Surrogate-model predictions

Na(110) deposited on Mo$_2$N(100) (anti-anatase structure) | surrogate r2SCAN+rVV10 (remark: this method has passed no lab check, and failed one on pairs that react) | work of separation 1.15 J/m²
fcc Au(111)/orthorhombic LiB$_3$O$_5$(100) junction | surrogate r2SCAN+rVV10 (remark: this method failed a lab check: work of separation) | work of separation 0.55 J/m²
tetragonal Si$_3$Ge(112) [diamond structure (110)]/tetragonal CuInS$_2$(110) junction | surrogate r2SCAN+rVV10 | work of separation 2.02 J/m²
cubic ScS(100)/cubic AuZn(100) junction | surrogate r2SCAN+rVV10 | work of separation 1.64 J/m²
orthorhombic NiSi(011)/cubic Ar(111) junction | surrogate r2SCAN+rVV10 (remark: this method failed a lab check: work of separation) | work of separation 0.16 J/m²
cubic YIr$_2$(110)/cubic MgPd(100) junction | surrogate r2SCAN+rVV10 | work of separation 3.4 J/m²
cubic ScAs(100)/cubic GaAs(100) junction | surrogate r2SCAN+rVV10 (remark: this method failed a lab check: work of separation) | work of separation 1.39 J/m²
cubic CuCl(100)/pyrochlore La$_2$Sn$_2$O$_7$(100) junction | surrogate r2SCAN+rVV10 | work of separation 1.78 J/m²